ML estimates for known or invented materials.

[ML-DFT (r2SCAN)] tetragonal ScPd2Sb2 (space group I4/mmm): product of electrical resistivity ρ and carrier mean free path λ = 18.0 ×10⁻¹⁶ Ω m²
[ML-DFT (r2SCAN)] orthorhombic La2MgIn9Ga5Ni (space group Cmmm): product of electrical resistivity ρ and carrier mean free path λ = 19.6 ×10⁻¹⁶ Ω m²
[ML-r²SCAN+rVV10] In15Se14 (space group R-3): product of electrical resistivity ρ and carrier mean free path λ = 77 ×10⁻¹⁶ Ω m²
[ML-DFT (r2SCAN)] orthorhombic ZrTi4B2 (space group Cmmm): product of electrical resistivity ρ and carrier mean free path λ = 13.8 ×10⁻¹⁶ Ω m²
[ML-DFT (r2SCAN)] rhombohedral Ca3Cu2 (space group R-3): product of electrical resistivity ρ and carrier mean free path λ = 22.4 ×10⁻¹⁶ Ω m²
[ML-DFT (r2SCAN)] orthorhombic Zr2Al4Rh5Au7 (space group Pbam): product of electrical resistivity ρ and carrier mean free path λ = 23.9 ×10⁻¹⁶ Ω m²
[ML-DFT (r2SCAN)] monoclinic Hf2Sc6NiPd9 (space group P2/m): product of electrical resistivity ρ and carrier mean free path λ = 12.1 ×10⁻¹⁶ Ω m²
[ML-DFT (r2SCAN)] tetragonal IrCuAu (space group P4/nmm): product of electrical resistivity ρ and carrier mean free path λ = 11.2 ×10⁻¹⁶ Ω m²